Surrogate-model predictions

α-Al₂O₃, (Be_Al + F_O) complex
functional: surrogate hybrid DFT (HSE06)
remark: shallow levels aren't counted
(+1/0) charge transition level above the VBM: 0.64 eV

monoclinic HfO₂, (Ba_Hf + P_Hf) complex
functional: ML-predicted hybrid DFT (HSE06)
remark: shallow levels aren't counted
(−1/−3) charge transition level above the VBM: 4.56 eV